Estimated by a model fitted to DFT

When SrHfO3(010)/SrS(100) is calculated with ML-r2SCAN+rVV10, the interfacial work of separation is 1.8 J/m^2.

We ran ML-r2SCAN+rVV10 on NiB(111)/LaRh(001) and found that its interfacial work of separation is 2.7 J/m^2.

When LaMg(100)/TbZn(100) is calculated with ML-r2SCAN+rVV10, the interfacial work of separation is 2.1 J/m^2.

When Cu(110)/SiC(110) (F-43m) is calculated with ML-r2SCAN+rVV10 (remark: this method failed a lab check: work of separation), the interfacial work of separation is 2.9 J/m^2.

We ran ML-r2SCAN+rVV10 on trigonal SiO2(01-11)/P2O5(100) and found that its interfacial work of separation is 0.3 J/m^2.

When Sn(101)/LaH2(110) is calculated with ML-r2SCAN+rVV10, the interfacial work of separation is 1.3 J/m^2.

When Fm-3m Co(111) on Fm-3m Xe(111) is calculated with ML-r2SCAN+rVV10 (remark: this method failed a lab check: work of separation), the interfacial work of separation is 0.3 J/m^2.

When MgPd(110)/Ni3B(010) is calculated with ML-r2SCAN+rVV10, the interfacial work of separation is 3.2 J/m^2.

We ran ML-r2SCAN+rVV10 on Hf2N2S(01-11)/HgCdO2(100) and found that its interfacial work of separation is 1.1 J/m^2.

When Pt6Si5(001)/ScSi(010) is calculated with ML-r2SCAN+rVV10, the interfacial work of separation is 3 J/m^2.

We ran ML-r2SCAN+rVV10 on Ni(111) in contact with caesium chloride-structured RuSi(110) (remark: this method has passed no lab check, and failed one on pairs that react) and found that its interfacial work of separation is 4 J/m^2.

We ran ML-r2SCAN+rVV10 on ThRh3(111)/Ta2Si(211) and found that its interfacial work of separation is 4.3 J/m^2.

We ran ML-r2SCAN+rVV10 on R-3m MgCN2(01-12) on I-42d MgGeAs2(100) and found that its interfacial work of separation is 0.5 J/m^2.

We ran ML-r2SCAN+rVV10 on monoclinic MoO2(10-1)/YIr2(110) and found that its interfacial work of separation is 2.6 J/m^2.

When Fm-3m TiC(100) on P63/mmc VP(10-10) is calculated with ML-r2SCAN+rVV10, the interfacial work of separation is 2.6 J/m^2.

We ran ML-r2SCAN+rVV10 on Ti2InN(0001)/TaSe3(10-1) and found that its interfacial work of separation is 2.7 J/m^2.